Task: estimate the ML-r2SCAN+rVV10 result for Ca2N/1L-MoSSe (Se side down).
Answer: work of separation without relaxation 1.24 J/m2

Task: estimate the ML-HSE06 hybrid DFT result for a Nb2AgPS10(100) slab in C2/c (from the bulk band edges).
Answer: ionisation energy 5.83 eV

Q: What does ML-r2SCAN, from the Fermi surface give for Ti3CuB4 in P-6m2?
A: The mean free-carrier plasma frequency ωpl is 3.50 eV.

Task: estimate the ML-DD-RSH-CAM result for Lu on La's site in BaLa2O4 in Pnma (remark: further charges may be stable).
Answer: (1+/0) charge transition level above the VBM 1.37 eV

Q: What does ML-r2SCAN+rVV10 and PBEsol+U give for EuBr2 in Pnma?
A: The low-frequency dielectric constant is 8.8.

Q: What does ML-r2SCAN+rVV10 give for Sn4ZrCa4S8N4 in Pbam?
A: The modulus of rigidity (G) is 43.1 GPa.

Q: What does ML-r2SCAN and r2SCAN+rVV10 give for Mg11Te4Se7 in P3m1?
A: The low-frequency dielectric constant is 7.2.

Q: What does ML-HSE06 hybrid DFT give for Se11F16O2S5 in P2_1?
A: The predicted bandgap energy is 2.32 eV.

Q: What does ML-r2SCAN with HSE06's shift give for glassy 91.3SiO2·8.7Sc2O3 (remark: a learned potential made the glass; this method failed a lab check)?
A: The predicted optical band gap (Tauc) is 6.40 eV.

Task: estimate the ML-r2SCAN meta-GGA result for PdRhLa2 in P3m1.
Answer: modulus of rigidity (G) 16.8 GPa

Q: What does ML-r2SCAN meta-GGA give for Ta3Ni27Sn6PtW8 in P4/mmm?
A: The incompressibility is 219 GPa.

Q: What does ML-r2SCAN and HSE06 give for RhSrF6 in P-1?
A: The optical dielectric constant is 2.80.